Estimates, from a fitted model

Columns: ML-estimated static dielectric constant; ML-estimated fundamental gap [eV]; ML-estimated elastic modulus E [GPa]; ML-estimated compression modulus [GPa]; ML-estimated enthalpy of formation [eV atom⁻¹]
La2Eu6Mo3O21 | 16.0 3.1 140 120 -3.11
Sr2ZnSi2S7 (space group P-421m) | 8.7 4.1 60 50 -1.49
La2MnCo0.92Zn0.08O6 | 19.5 1.2 160 160 -2.84
cobalt zinc iron oxide (Co0.36Zn0.64Fe2O4) | 15.4 1.8 170 180 -1.71
holmium lithium oxide (HoLiO3) (space group P6_3cm, No. 185) | 13.7 4.4 140 110 -2.70
CoPO3 | 7.6 4.0 120 90 -2.03
ordered Ba0.25Ca0.75O | 17.1 5.5 150 100 -3.16
SrIBr | 8.9 5.5 29 25 -2.24